Task: estimate the ML-r²SCAN+rVV10 result for the (-1 1 1) facet of TmLuO2(O2) (space group #2) (from the bulk band edges) (remark: 4f levels left out).
Answer: ionization potential (IP) 6.04 eV

Task: estimate the ML-HSE06 result for the (2 1 0) facet of InGa3P4 (space group #215) (from the bulk band edges).
Answer: ionization potential (IP) 5.35 eV